Estimates for ideal, clean interfaces

{"formula": "P4/mmm CoPt(100) on an I4̄2m V₃S(110) substrate", "xc": "ML-r2SCAN+rVV10", "interface separation energy [J m-2]": 3.9}